# Estimates from a network trained on simulations for materials that may not exist (not simulated directly)

We ran ML-r2SCAN+rVV10 on Rh (111) on a NbC (001) substrate (remark: this method failed a lab check) and found that its work of separation is 3.66 J/m2.
When TiAl (101) on a Nb2O5 (100) substrate is calculated with ML-r2SCAN+rVV10 (remark: this method failed a lab check), the work of separation is 2.74 J/m2.
When Re(0001) on ZnO(11−20) (wurtzite structure) is calculated with ML-r2SCAN+rVV10 (remark: this method failed a lab check), the work of separation is 1.87 J/m2.
When Zn(0001) on Ni2B(101) (CuAl2 structure) is calculated with ML-r2SCAN+rVV10 (remark: this method failed a lab check), the work of separation is 2.95 J/m2.
When Ga (010) on a MoO2 (−101) substrate is calculated with ML-r2SCAN+rVV10 (remark: this method failed a lab check), the work of separation is 1.08 J/m2.
When Tl (0001) on a C-terminated Ti3AlC (111) substrate is calculated with ML-r2SCAN+rVV10 (remark: this method failed a lab check), the work of separation is 1.58 J/m2.
We ran ML-r2SCAN+rVV10 on Bi (0001) on a C-terminated W2C (110) substrate (remark: this method failed a lab check) and found that its work of separation is 1.02 J/m2.
When Cu (001) on a ZrSi2 (111) substrate is calculated with ML-r2SCAN+rVV10 (remark: this method failed a lab check), the work of separation is 2.77 J/m2.